AlBi4CuTi [Imma, no. 74]
functional: ML-DFT-HSE06
predicted electronic band gap E_g with SOC included: 0.00 eV

Hg3I3Sb [Pm, no. 6]
functional: ML-DFT-HSE06
predicted electronic band gap E_g with SOC included: 0.83 eV

La8Lu4Fe3Te2S [Cm]
functional: ML-DFT-r2SCAN
predicted electronic band gap E_g with SOC included: 0.00 eV

CrH8Rb3 [I-42m, no. 121]
functional: ML-DFT-HSE06
predicted electronic band gap E_g with SOC included: 3.83 eV

InNb12Rb3S19U [P4/mmm, no. 123]
functional: ML-DFT-r2SCAN
predicted electronic band gap E_g with SOC included: 0.00 eV

KLaO12PPa3 [C2/c, no. 15]
functional: ML-DFT-r2SCAN
predicted electronic band gap E_g with SOC included: 2.91 eV

Ag2HgSiTe4 [Pm, no. 6]
functional: ML-DFT-HSE06
predicted electronic band gap E_g with SOC included: 0.40 eV

CuRb2S8U3 [Cm, no. 8]
functional: ML-r²SCAN+rVV10
predicted electronic band gap E_g with SOC included: 0.19 eV